These calculated values have been blurred a little, so none is exact.

Method: approximate PBE0; property: (+/0) charge transition level above the VBM; structure: Si on Zr's site next to Ti on Zr's site in monoclinic ZrO2 (P21/c); value: 1.13 eV.
For the (0/-) charge transition level below the CBM for the (In_Ga + Ca_Ga) complex in monoclinic gallia, the approximate DFT-HSE06 value is 4.26 eV.
With the approximate DFT-HSE06 functional, the association energy (Fermi level at the host's own trapped hole's level, positive = bound) for F on O's site next to F on O's site in cubic Y2O3 (Ia-3) works out to 0.0 eV.
We consider S replacing Si in atomic plane 1 of the interface between amorphous Ti₀.₅₀Si₀.₅₀ and Si (site 7, coordinated to 4 Ti and 3 Si, wide sample 4), for which the approximate r2SCAN (VASP, unrelaxed) impurity segregation energy from the bulk is about -1.59 eV.
Method: approximate DFT-HSE06; property: segregation energy from bulk Ge; structure: Se_Ge at the GaAs/Ge(110) heterointerface (1.46×10¹⁴ per cm²); value: -0.46 eV.
Modelling a C_O center in baddeleyite (zirconium oxide) with approximate PBE0, one finds that the metastable (0/-) charge transition level above the VBM is 3.41 eV.
